According to ML-r2SCAN+rVV10, Re(0001) on MoB2(01−12) (rhombohedral MoB2 structure) (remark: this method failed a lab check) has an ideal work of separation (W_sep) of 4.3 J/m².
At the ML-r2SCAN+rVV10 level, the Al(111)–RhSi(110) interface (remark: this method failed a lab check) shows an ideal work of separation (W_sep) of 2.3 J/m².
At the ML-r2SCAN+rVV10 level, the Re(0001)–PbF2(111) interface (remark: this method failed a lab check) shows an ideal work of separation (W_sep) of 0.9 J/m².
At the ML-r2SCAN+rVV10 level, Al(111) on TiC(110) (rock salt structure) (remark: this method failed a lab check) shows an ideal work of separation (W_sep) of 3.9 J/m².
According to ML-r2SCAN+rVV10, Na(110) on Mo2N(001) (anti-anatase structure) (remark: this method failed a lab check) has an ideal work of separation (W_sep) of 1.2 J/m².
According to ML-r2SCAN+rVV10, AgMg(110) on Sr-ended SrHfO3(010) (orthorhombic perovskite structure) (remark: this method failed a lab check) has an ideal work of separation (W_sep) of 0.8 J/m².
According to ML-r2SCAN+rVV10, Co(0001) on Ti-ended Ti5Si3(10−11) (Mn5Si3 structure) (remark: this method failed a lab check) has an ideal work of separation (W_sep) of 3.9 J/m².
At the ML-r2SCAN+rVV10 level, the Os(0001)–Ti2N(111) interface (remark: this method failed a lab check) shows an ideal work of separation (W_sep) of 4.3 J/m².